Estimated by a model fitted to DFT

formula, symmetry, case, method, result
polar orthorhombic HfO2, -, 1NN complex of Mg substituting for Hf with an interstitial F atom, estimated HSE06, binding energy of the complex formed via Mg_Hf(-2) + F_i(-1) → Mg_Hf–F_i(-3) 0.05 eV
wurtzite GaN, -, Be at a site normally held by Ga and an extra H atom between lattice sites side by side, ML-estimated HSE06, binding energy of the complex formed via Be_Ga(-1) + H_i(+1) → Be_Ga–H_i(0) 1.64 eV
monoclinic ZrO2, -, Na_i defect immediately neighbouring a single Hf atom replacing Zr, surrogate HSE06, Fermi-level-dependent binding energy at the host's own trapped hole's level 0.03 eV
α-quartz GeO2, P3121, complex of B at a Ge site and Ca on the Ge site, ML-estimated HSE06, association energy for B_Ge(-1) + Ca_Ge(0) → B_Ge–Ca_Ge(-1) 1.43 eV